These calculated values have been blurred a little, so none is exact.

The approximate PBE0 functional places the binding energy (positive if they attract) (H_i(-1) + N_i(-1) → H_i–N_i(-2)) for interstitial N complexed with a H interstitial defect (N(i)–H(i)) in AlN at -0.15 eV.
Note on a Ga monovacancy complexed with Hf replacing In (V(Ga)–Hf(In)) in GaInO4Zn (No. 10, an ordered alloy) (remark: Hf_In–v_Ga can rearrange into a lower defect; v_Ga(-2) can rearrange into a lower defect; v_Ga can rearrange into a lower defect): binding energy (positive if they attract) (Hf_In(+1) + v_Ga(-2) → Hf_In–v_Ga(-1)) with approximate PBE0 is 1.3 eV.
This section concerns interstitial Ni (Ni(i)) diffusion in cuprite Cu2O (No. 224, neutral) (remark: At the highest saddle the closed shell isn't the lowest electronic state), whose migration barrier (in all three dimensions) in approximate DFT-r2SCAN is 0.0 eV.
When Mo solute in Pt at 700 K is treated with approximate DFT-r2SCAN, the segregation energy at the deepest site is 0.02 eV.
Within the approximate DFT-r2SCAN approximation, the upper bound on the migration barrier (in all three dimensions) for Ga-vacancy-assisted migration of Ga-site Si in GaN (-2 charge state) takes the value about 4.46 eV.
The value we adopt for the approximate DFT-r2SCAN lowest energy found relative to the nearest pair (charge -2, 3.23 Å apart) of Li on Ga's site next to P on N's site in wurtzite GaN (P63mc) (remark: Li_Ga–P_N can rearrange into a lower defect) is 0.27 eV.
When substitutional B on Ge or Si sites at the Si0.5Ge0.5/Ge(001) interface (1.55×10¹⁴ per cm²) (remark: the alloy is an ordered stand-in) is treated with approximate DFT-r2SCAN, the partition energy (inside Si0.5Ge0.5 less inside Ge) is about 0.25 eV.
Property: segregation energy per defect; system: the Mo Σ5(310) GB with a vacancy at its small-volume site; approximate r2SCAN (VASP, on a learned potential's structure, cutoff ev: 450, mesh ang: 32, semicore: True) value: -3.19 eV.
With exchange and correlation described by approximate DFT-r2SCAN, the segregation energy (from the interior of Si) for Bi_Si at the GaP/Si(001) heterointerface (1.69×10¹⁴ per cm²) is about 0.1 eV.
If approximate r2SCAN (Ansatz, on VASP's structure, force limit: 0.01) is used for the C-on-Si substitution with 8 Ti and 1 Si neighbours in the film of the a-Ti0.50Si0.50-on-Si contact (site 12, sample 18), the resulting segregation energy from the bulk is 0.8 eV.
For the metastable transition level above valence band (-2/-3) of P replacing Si (P(Si)) in sinoite (N2OSi2) (remark: some electrons of P_Si(-3) may be the host's own), approximate PBE0 yields 6.28 eV.
The approximate DFT-HSE06 number for the migration barrier (in all three dimensions) of Zr migration by the interstitial mechanism in Y2O3 (Ia-3, bixbyite, charge +4) (remark: r2SCAN's barrier changed by -0.51 eV from the smaller supercell to the larger, so it may not be converged in the cell's size; In r2SCAN a form with the displaced host atom further from the guest, or the host further rearranged, lies up to 0.5 eV below the lowest compact form) is about 1.53 eV.
Note on interstitial Ru (Ru(i)) diffusion in corundum Al2O3 (No. 167, +2 charge state) (remark: At the highest saddle the closed shell isn't the lowest electronic state): migration barrier (along [0 0 1]) with approximate DFT-HSE06 is about 4.50 eV.
The metastable transition level above valence band (+1/0) that approximate DFT-r2SCAN assigns to C replacing O (C(O)) in hexagonal La2O3 is 2.38 eV.
The approximate DFT-r2SCAN number for the partition energy (inside Ge less inside Si) of Mg_Ge or Mg_Si at the Ge/Si(110) interface (1.59×10¹⁴ per cm²) is -1.1 eV.
Evaluating the segregation energy (from the interior of In0.5Ga0.5As) for F_i at the In0.5Ga0.5As/InP(001) heterointerface (0.72×10¹⁴ per cm²) with approximate DFT-r2SCAN gives about -0.3 eV.
For reference, the approximate r2SCAN (Ansatz, on VASP's structure, k points: 4) segregation energy from the bulk for B_Si at the a-Ti0.50(Si,Ge)0.50/Si0.5Ge0.5 contact (sample 13, plane 2, site 1, neighbours: 1 Ge, 3 Si) is about -0.16 eV.
